{"formula": "strontium cadmium oxide (Sr₂CdO₃)", "sg": "P3̄m1, no. 164", "case": "interstitial strontium, optimal growth conditions for forming the defect", "xc": "ML-r2SCAN with HSE06 band edges", "remark": "further charges may be stable", "formation energy with the Fermi level at midgap [eV]": 3.81}